Q: What does ML-r2SCAN meta-GGA give for Hf4TaIn3 in I4/mmm, no. 139?
A: The interband ε2 (5 eV) is 9.

Task: estimate the ML-r2SCAN meta-GGA result for La2Au3O3 in P1, no. 1.
Answer: interband ε2 (5 eV) 5.5

Q: What does ML-r2SCAN meta-GGA give for ScMn4SiGeAu in Pm, no. 6?
A: The interband ε2 (5 eV) is 8.4.

Task: estimate the ML-r2SCAN meta-GGA result for ReVWN in P-3m1.
Answer: interband ε2 (5 eV) 15

Q: What does ML-r2SCAN meta-GGA give for HfMgTi2Al7Co2 in P4/mmm, no. 123?
A: The interband ε2 (5 eV) is 12.

Task: estimate the ML-r2SCAN meta-GGA result for LiHf9FePt2Se2 in Cm, no. 8.
Answer: interband ε2 (5 eV) 10

Task: estimate the ML-r2SCAN meta-GGA result for Ga2Si4Os5Rh in C2/c.
Answer: interband ε2 (5 eV) 12

Q: What does ML-r2SCAN meta-GGA give for LaCu2SbN in Cmcm, no. 63?
A: The interband ε2 (5 eV) is 8.1.

Q: What does ML-r2SCAN meta-GGA give for V3ZnCr18Cu2 in P4/mbm, no. 127?
A: The interband ε2 (5 eV) is 10.

Task: estimate the ML-r2SCAN meta-GGA result for Ni3Ge4As4Ir3 in I4mm, no. 107.
Answer: interband ε2 (5 eV) 13

Task: estimate the ML-r2SCAN meta-GGA result for SrCrCoPdP3 in Cmc21, no. 36.
Answer: interband ε2 (5 eV) 7.9

Q: What does ML-r2SCAN meta-GGA give for La5Pd3B2Al15 in I4mm, no. 107?
A: The interband ε2 (5 eV) is 8.2.

Task: estimate the ML-r2SCAN meta-GGA result for Hf3Sc3Al2SiO12 in P2/m.
Answer: interband ε2 (5 eV) 1.2

Q: What does ML-r2SCAN meta-GGA give for Lu2HfAgPt4 in P2/m, no. 10?
A: The interband ε2 (5 eV) is 10.

Q: What does ML-r2SCAN meta-GGA give for Ti6Nb2B6Ir7Rh2 in P4/nmm, no. 129?
A: The interband ε2 (5 eV) is 13.

Task: estimate the ML-r2SCAN meta-GGA result for BaAlAgGa2 in Cm, no. 8.
Answer: interband ε2 (5 eV) 4.9

Task: estimate the ML-r2SCAN meta-GGA result for Mn3AlC in Cmcm, no. 63.
Answer: interband ε2 (5 eV) 9

Task: estimate the ML-r2SCAN meta-GGA result for Sr2CuAuP2 in P-6m2, no. 187.
Answer: interband ε2 (5 eV) 6.7

Task: estimate the ML-r2SCAN meta-GGA result for Zn14CoV in Amm2, no. 38.
Answer: interband ε2 (5 eV) 4.5

Task: estimate the ML-r2SCAN meta-GGA result for V6NbRu in I4/mmm.
Answer: interband ε2 (5 eV) 11

Q: What does ML-r2SCAN meta-GGA give for AgPdZn in Cm, no. 8?
A: The interband ε2 (5 eV) is 5.1.

Q: What does ML-r2SCAN meta-GGA give for HfBe2Ta in P4/mmm, no. 123?
A: The interband ε2 (5 eV) is 8.4.

Q: What does ML-r2SCAN meta-GGA give for La2Ru2Ga2C in C2/m, no. 12?
A: The interband ε2 (5 eV) is 7.6.

Task: estimate the ML-r2SCAN meta-GGA result for Cr2TiSn in I4/m, no. 87.
Answer: interband ε2 (5 eV) 10

Task: estimate the ML-r2SCAN meta-GGA result for Ti3FeGa2 in P4/mmm.
Answer: interband ε2 (5 eV) 11

Q: What does ML-r2SCAN meta-GGA give for La2Si3RuSn4 in P-4m2?
A: The interband ε2 (5 eV) is 9.

Task: estimate the ML-r2SCAN meta-GGA result for Zr2Al3N4 in P63/mmc.
Answer: interband ε2 (5 eV) 4.3

Task: estimate the ML-r2SCAN meta-GGA result for YZrAsS in P4/nmm, no. 129.
Answer: interband ε2 (5 eV) 7.9

Task: estimate the ML-r2SCAN meta-GGA result for Dy2PtAl4Si2 in I4/mmm, no. 139.
Answer: interband ε2 (5 eV) 10

Task: estimate the ML-r2SCAN+rVV10 result for LaZn2Sb2 in P-3m1, no. 164.
Answer: interband ε2 (5 eV) 9

Q: What does ML-r2SCAN meta-GGA give for ScCuIrB2 in P-6m2, no. 187?
A: The interband ε2 (5 eV) is 9.

Task: estimate the ML-r2SCAN meta-GGA result for Ta10Fe2SnMo8Ir2 in P4/nmm, no. 129.
Answer: interband ε2 (5 eV) 16